Estimates only: a machine-learned model predicted what each named method would give, and no value below is a calculation or measurement. Some random noise has been added.

Checked the ML-predicted r²SCAN+rVV10 work of separation (relaxed, with the impurity staying on whichever surface gives the lower energy) for the Os(0001)/δ-MoN-structured MoN(10-10) junction incorporating N at 13.2 atoms per nm² (remark: this method has passed no lab check, and failed one on pairs that react) and got about 0.5 J m⁻².
Based on ML-predicted r2SCAN, the work of separation after relaxation for a layer of Sb(0001) on a substrate of wurtzite-structured GaN(11-20) with an amount of Mg equivalent to 3/4 ML sandwiched between them (remark: not checked against measurements) is estimated at 1.1 J m⁻².
The ML-predicted r²SCAN+rVV10 result for the impurity-modified work of separation of In2O3(110) (bixbyite type) coated with Ta(110), with 4.1e14 atoms/cm² of B at the boundary (remark: this method failed a lab check: a work of adhesion's change between two substrates) is about 2.9 J m⁻².
The table lists the ML-predicted r2SCAN interfacial work of separation (both surfaces relaxed, impurity retained by the one that binds it more strongly) for the Co(0001)/In2O3(01-12) (corundum type) interface with 3.1e14 O atoms per square centimetre (remark: not checked against measurements) as about 1.3 J m⁻².
For reference, the ML-predicted r²SCAN+rVV10 relaxed separation energy per unit area for an overlayer of Au(111) on rock salt-structured TiN(110) with O at an areal density of 7.3 nm^-2 at the buried interface (remark: this method has passed no lab check, and failed one on pairs that react) is 0.3 J m⁻².
The predicted relaxed film-substrate work of separation for Pb(001)/C40-structured TaSi2(10-11) with Cl at 1.22 monolayer coverage between film and substrate (remark: this method has passed no lab check, and failed one on pairs that react), using ML-predicted r²SCAN+rVV10, is 0.69 J m⁻².
For the separation energy per unit area (after relaxation, impurity kept on the side that minimizes the energy) for the Sn(100)/molybdenum disilicide-structured WSi2(001) stack with B at a dose of 1.3e15 cm^-2 between the layers (remark: this method has passed no lab check, and failed one on pairs that react), the ML-predicted r²SCAN+rVV10 value is about 1.2 J m⁻².
